Learned estimates of DFT results for real and hypothetical materials.

Li₈Nb₄VAs₃O₂₄ (space group #2) / ML-r2SCAN shifted to the HSE06 gap / index of refraction for c-polarized light (589 nm): 2.1
magnesium cadmium selenide (MgCd₂Se₃) (space group #44) / ML-r2SCAN meta-GGA / maximum e33 over all directions: 0.3 C/m2
Ta₄CTe₅ (space group #12) / ML-r2SCAN meta-GGA / Young's modulus: 83 GPa
rubidium iron manganese sulfide (RbFeMnS₃) (space group #63) / ML-r2SCAN shifted to the HSE06 gap / 589 nm refractive index: 2.8